Neural-network predictions for possibly hypothetical materials

- BaSi on 3C-SiC(001): ML-r2SCAN specific interfacial energy 1.67 J/m²
- Al4MgTe7 in C2, (010) surface plane: ML-r2SCAN IP 5.59 eV
- amorphous Si59Ta26Al15 oxynitride with 32% N: ML-r2SCAN (remark: a learned potential made the glass) predicted Eg (with band tails) 2.55 eV
- VN/In2AsP(001) contact: ML-r²SCAN with HSE06 band edges (remark: this method failed a lab check) electron Schottky barrier -0.02 eV
- GaInSiTe in I-42d, (110) surface plane, from the bulk band edges: ML-HSE06 IP 5.01 eV
- amorphous Y1O1.09N0.27 on monolayer WS2: ML-r²SCAN with hybrid band edges (remark: a learned potential made the glass; this method failed a lab check) conduction band offset (CBO, the insulator relative to the semiconductor) 2.60 eV
- Ni2NbZrSb2 in Ibam: ML-r2SCAN predicted band-gap energy 0.00 eV
- Be3P2 in Ia-3: ML-r²SCAN+rVV10 formation enthalpy -0.29 eV atom⁻¹
- P-43m Cu3VSe4(100) on Pm-3m SrTiO3(100): ML-r²SCAN+rVV10 with HSE06 band edges band offset VBM(film) − VBM(substrate) 1.18 eV
- Y3Ga3SnTe4O3 in P3m1: ML-HSE06 predicted band-gap energy 0.81 eV
- Zn2Ti5C3 in R-3m: ML-r2SCAN bulk modulus K 147 GPa
- AgPF4 in I41md: ML-HSE06 predicted band-gap energy 4.23 eV
- C3H9NOSi in P2_1/c: ML-HSE06 predicted band-gap energy 6.41 eV
- Y2BiTl3Se6 in C2/m: ML-r²SCAN+rVV10 conduction-band effective mass 0.29 mₑ
- Ni3Ir4MnCa2 in P-4m2: ML-r2SCAN intraband plasma frequency 2.69 eV
- SrBi2Ta2O9 in Cmc21: ML-r²SCAN+rVV10 (remark: without LO-TO splitting) ω_max(Γ) 928 cm-1